Estimated by a model fitted to DFT

CaZn2P2(0001) with a MgO2H2(0001) overlayer by ML-r2SCAN+rVV10 -> separation work 0.38 J/m2
Pbcn Mo2C(111) on R-3m BaNiF6(10-10) by ML-r2SCAN+rVV10 (remark: this method failed a lab check: work of separation) -> separation work 2.78 J/m2